ML-DFT (r2SCAN) predicts that rhombohedral Sc<sub>2</sub>Ti<sub>7</sub>ZnInN<sub>5</sub> (space group R3m) has a predicted bandgap of 0.0 eV.
ML-r2SCAN+rVV10 gives amorphous Te47In9Se35S9 (remark: a learned potential made the glass) a density (d) of 5.2 g/cm³.